Crystal	Symmetry	Case	Functional	Remark	Result
(11-20) F6 Ga1 Rh1 surface	No. 148	from the bulk band edges	ML-r²SCAN	-	ionization potential (IP) 9.00 eV
amorphous germanium-arsenic-sulfur (6 at.% Ge, 21 at.% As and 73 at.% S)	-	-	ML-r2SCAN+D3	a learned potential made the glass	ΔE_f -0.05 eV/atom